Machine-learning estimates, not calculations

compound & space group & system & theory & result \\
\hline
α-quartz SiO2 & - & Al on Si's site next to K on Si's site & ML-estimated HSE06 & pair binding energy at total charge 0 1.89 eV \\
polar orthorhombic HfO2 & - & Zr on Hf's site next to interstitial Hf & ML-estimated HSE06 & charge-conserving binding energy for Zr_Hf(0) + Hf_i(0) → Zr_Hf–Hf_i(0) 0.27 eV \\
wurtzite GaN & P63mc & Se on the N sublattice directly beside substitutional Zn on the Ga site & ML-HSE06 & binding energy in the neutral charge state 3.69 eV \\
A-La2O3 & - & Mg substituting for La next to a Na_La substitution & ML-HSE06 & binding energy associated with Mg_La(-1) + Na_La(-2) → Mg_La–Na_La(-3) -0.06 eV \\
4H-SiC & - & O on C's site next to Te on C's site & estimated HSE06 & neutral complex dissociation energy 1.34 eV \\
cubic Y2O3 & Ia-3 & nearest-neighbour pair of the Fe_Y substitutional defect and interstitial C & ML-predicted HSE06 & reaction energy gain for Fe_Y(0) + C_i(0) → Fe_Y–C_i(0) 1.66 eV \\
bixbyite In2O3 & - & substitutional Ge on the In site with the S-on-O substitution as its nearest neighbour & estimated HSE06 & binding energy (positive if they attract) (Ge_In(+1) + S_O(+2) → Ge_In–S_O(+3)) -0.08 eV \\
cubic Sc2O3 & Ia-3 & complex of an extra, interstitial Cl atom and a Mn atom at an interstitial site & estimated HSE06 & pair binding energy (Cl_i(0) + Mn_i(0) → Cl_i–Mn_i(0)) 0.81 eV \\
zinc-blende GaAs & F-43m & one Y atom in place of a host Ga atom immediately neighbouring La occupying one Ga site & ML-HSE06 & binding energy evaluated at mid-gap -0.06 eV \\
theta-Al2O3 & - & C on O's site next to interstitial Li & estimated HSE06 & defect-pair binding energy for C_O(+4) + Li_i(+1) → C_O–Li_i(+5) -1.67 eV \\
BN & F-43m & Y substituting for B paired with a Zn_B substitution & ML-predicted HSE06 & equilibrium binding energy at the valence band's top 0.84 eV \\
zircon, ZrSiO4 & - & 1NN complex of Ag substituting for Zr with the Mg_Si substitutional defect & ML-HSE06 & fixed-charge binding energy for Ag_Zr(0) + Mg_Si(+1) → Ag_Zr–Mg_Si(+1) 1.2 eV \\
diamond cubic Si & Fd-3m & Sn_Si substitution beside substitutional O on the Si sublattice & estimated HSE06 & binding energy, neutral complex from neutral partners 0.79 eV \\
rutile SnO2 & - & Br on O's site next to Sb on Sn's site & ML-estimated HSE06 & binding energy (positive if they attract) (Br_O(+1) + Sb_Sn(+1) → Br_O–Sb_Sn(+2)) -0.56 eV \\
wurtzite AlN & - & lithium interstitial paired with a nitrogen interstitial & ML-HSE06 & binding energy (positive if they attract) (Li_i(+1) + N_i(-3) → Li_i–N_i(-2)) 2.64 eV \\
zinc-blende GaSb & F-43m & As substituting for Ga directly beside the In-on-Ga substitution & surrogate HSE06 & pair binding energy at total charge +2 0.03 eV \\
B4 ZnO & - & Cl in place of one O atom beside a Be_Zn substitution & ML-estimated HSE06 & defect-pair binding energy for Be_Zn(0) + Cl_O(+1) → Be_Zn–Cl_O(+1) 0.41 eV \\
hafnon (HfSiO4) & - & Mg on Si's site next to Ti on Hf's site & estimated HSE06 & complex binding energy for total charge +1 0.69 eV \\
wurtzite BeO & P63mc & one Br atom in place of a host O atom and As substituting for Be on neighbouring sites & estimated HSE06 & charge-conserving binding energy for As_Be(-1) + Br_O(0) → As_Be–Br_O(-1) 2.65 eV \\
rutile GeO2 & - & one H atom in an interstitial position adjacent to an extra Cr atom between lattice sites & estimated HSE06 & Fermi-level-dependent binding energy at mid-gap -0.38 eV \\
litharge-type SnO & - & Al on Sn's site next to Sc on Sn's site & ML-estimated HSE06 & pair binding energy (Al_Sn(0) + Sc_Sn(-1) → Al_Sn–Sc_Sn(-1)) 0.09 eV \\
periclase (MgO) & - & F substituting for O with the Y-on-Mg substitution as its nearest neighbour & ML-HSE06 & binding energy (positive if they attract) (F_O(+1) + Y_Mg(0) → F_O–Y_Mg(+1)) 0.19 eV \\
bulk 2H-MoS2 & - & N_S-V_S complex & ML-HSE06 & binding energy (positive if they attract) (N_S(0) + v_S(0) → N_S–v_S(0)) 0.51 eV \\
rhombohedral perovskite LaAlO3 & - & Sc_Al substitution next to tin substituting for aluminum & estimated HSE06 & binding energy (positive if they attract) (between neutral defects) 0.05 eV \\